In₂₃.₇Ti₈.₂B₃.₉Zr₃.₁O₅₅.₆N₅.₅ glass; ML-r2SCAN+rVV10 (remark: a learned potential made the glass); energy of formation ΔE_f: -2.24 eV atom⁻¹
8H-Ba₂CrTaO₆; ML-r2SCAN+U; orientation-averaged linear expansion coefficient α(300 K): 8.9 ppm/°C
AlSb/Al0.1875Ga0.8125P on AlAs(001); ML-HSE06 + spin-orbit coupling (remark: this method failed a lab check); conduction band offset ΔE_c (positive if lower in AlSb): 0.06 eV
amorphous Si20P6.7Ga4.7In2O66.7; ML-r2SCAN+rVV10 (remark: a learned potential made the glass); modulus of elasticity: 60 GPa
Ti₂Si in I4/mcm, #140; ML-DFT-PBEsol; room-temperature resistivity: 23.7 micro-ohm cm
MgAu2F8 in P21/c, Au and Mg on each other's sites, charge: 0; ML-DFT-r2SCAN; ΔE for site exchange of a nearby atom pair: 2.15 eV
Ca4SmO(AlO3)3 in Cm; ML-DFT-r2SCAN; m_h*: 2.16 m_e
Na₂MnInSe₄ in P2/m, #10; ML-DFT-r2SCAN; estimated electronic band gap: 0.00 eV
Mo(110) on Nb-ended Nb2AlC(0001) (211 MAX structure); ML-r2SCAN+rVV10 (remark: this method failed a lab check); separation work: 5.43 J m-2
Zn₃InGaS₆ in R3m, #160, Eu-on-Zn substitution (Eu_Zn); ML-DD-RSH-CAM (remark: further charges may be stable); charge-state transition level (+1/0) referenced to the VBM: 1.15 eV
Li₃CaCuTe₃ in I4̄m2, #119; ML-r2SCAN and r2SCAN+rVV10; optical dielectric constant: 6.37
Cu(111) contact to 1L-WSSe (S side down); ML-r2SCAN+rVV10 with HSE06 band edges (remark: this method failed a lab check); n-type barrier height: 0.43 eV
Be₂Sn₂P₂S₃N₂O₃ in C2, #5; ML-DFT-r2SCAN; optical dielectric constant: 5.45
magnesium aluminum titanium oxide glass (Mg₀.₆₄Al₀.₃₂Ti₀.₀₄O₁.₂); ML-DFT-r2SCAN (remark: a learned potential made the glass); estimated band gap including tail states: 3.49 eV
LaHf₄ in C2/m, #12, (010) slab; ML-DFT-r2SCAN; E_vac − E_F: 3.36 eV
ordered Mg₀.₂₅Cd₀.₇₅Te in I4̄2m, #121, In-on-Cd substitution (In_Cd); ML-DFT-HSE06 (remark: further charges may be stable); charge-state transition level (+1/0) referenced to the VBM: 1.95 eV
Zr₆PtZn in I4/mmm, #139; ML-DFT-r2SCAN; formation enthalpy: -0.34 eV atom⁻¹
Zn0.9375Mg0.0625S0.25Te0.75/Al0.125Ga0.875As0.1875Sb0.8125 on InP(001); ML-HSE06 + spin-orbit coupling (remark: this method failed a lab check); valence band offset ΔE_v (positive if lower in Al₀.₁₂₅Ga₀.₈₇₅As₀.₁₈₇₅Sb₀.₈₁₂₅): -0.90 eV
Ba2ZnAs2 in Ibam, Ba on Zn's site, in the growth that favours it most; ML-r2SCAN+rVV10 with HSE06 band edges (remark: further charges may be stable); formation energy for E_F in the middle of the band gap: 2.01 eV
largely disordered Rh₃Y/SiO₂; ML-DFT-r2SCAN (remark: a learned potential made the glass); work of separation W_sep without relaxation: 2.32 J m-2
In0.5Ga0.5As0.9375Sb0.0625/In0.875Al0.125As on ZnSe(001); ML-HSE06 + spin-orbit coupling (remark: this method failed a lab check); valence band offset ΔE_v (positive if lower in In₀.₈₇₅Al₀.₁₂₅As): 0.06 eV
tetragonal Mo₃B₂(201) contact to trigonal HfS₂(0001); ML-r2SCAN+rVV10 with HSE06 band edges (remark: this method failed a lab check); n-type barrier height: 0.26 eV
PtSnS₄ in C2/m, #12, temp. 300 K; ML-r2SCAN+rVV10; κ_lat without phonon-isotope scattering: 27.6 W m⁻¹ K⁻¹
Fm-3m Rh(110) on R-3m B6P(0001); ML-r2SCAN+rVV10 with HSE06 band edges (remark: this method failed a lab check); n-type barrier height: 1.59 eV